# Predictions of a model fitted to DFT

[ML-HSE06 with spin-orbit coupling where it matters, over all directions] tetragonal Tl₂HgSnSe₄ (I4̄2m, No. 121), carriers: electrons: conduction-band effective mass = 0.38 mₑ
[ML-HSE06 hybrid DFT] orthorhombic FeGe₃CN₃ (Cmc2₁, No. 36): estimated bandgap energy = 1.34 eV